{"formula": "HfSe₃", "sg": "P2₁/m, monoclinic", "case": "F dopant on a Se site", "xc": "ML-HSE", "remark": "further charges may be stable", "(0/+) defect level above the top of the valence band [eV]": 0.9}
{"formula": "HoScMg", "sg": "Pnma", "case": "(201) surface", "xc": "ML-GGA-PBEsol", "work function [eV]": 3.4}
{"formula": "MgSiO₃", "sg": "R3̄, rhombohedral", "xc": "ML-rev-vdW-DF2", "predicted energy gap [eV]": 6.2}
{"formula": "MgInGa₂GeN₅", "sg": "P2₁, monoclinic", "case": "(101) surface", "xc": "ML-r²SCAN", "IP [eV]": 5.3}
{"formula": "GaP(110)/Ca₄Al₆O₁₃(100) interface", "xc": "ML-r2SCAN+rVV10", "remark": "this method failed a lab check", "W_sep [J m⁻²]": 0.6}
{"formula": "bilayer HfZrSe4", "xc": "ML-r2SCAN+rVV10", "remark": "this method failed a lab check", "work of separation W_sep [J m⁻²]": 0.29}
{"formula": "Sc₂NiAl₅", "sg": "P4/mmm, tetragonal", "xc": "ML-r²SCAN", "compression modulus [GPa]": 99}
{"formula": "CaWO4", "sg": "I41/amd", "xc": "ML-r2SCANh", "remark": "without LO-TO splitting", "top zone-centre optical mode [cm⁻¹]": 992}
{"formula": "C₁₀H₁₄MgN₄O₈", "sg": "P1̄, triclinic", "xc": "ML-r2SCAN+rVV10", "CBM effective mass [m_e]": 8}
{"formula": "LaAg3Al2", "sg": "P6/mmm", "xc": "ML-r²SCAN", "predicted energy gap [eV]": 0.0}
{"formula": "ZnFeCo₄Al₂", "sg": "P1, triclinic", "xc": "ML-r²SCAN", "plasma energy ħω_p [eV]": 4.1}
{"formula": "amorphous As₀.₆Sb₀.₁₉Te₀.₁₅Se₀.₀₆", "xc": "ML-r2SCAN+rVV10", "remark": "a learned potential made the glass", "density (d) [g/cm³]": 5.4}